# Learned estimates of DFT results for real and hypothetical materials

At the ML-r2SCAN+D4 level, the (110) surface of Al4SiC2 (Fd-3m) shows an ionization energy of 4.2 eV.
At the ML-DFT (r2SCAN) level, Y and Sb on each other's sites in Y3Cu2Sb2 (R-3m) (charge: 0) shows a site-exchange energy for two neighboring atoms of 3.9 eV.